ML estimates for known or invented materials.

C23H13NO2 (P21/m) by ML-HSE => estimated minimum direct energy gap 2.0 eV
film of bcc Nb (110) on tetragonal InGaP2 (112) [zincblende (110)] by ML-r²SCAN+rVV10 with HSE06 band edges (remark: this method failed a lab check) => p-type Schottky barrier height 1.1 eV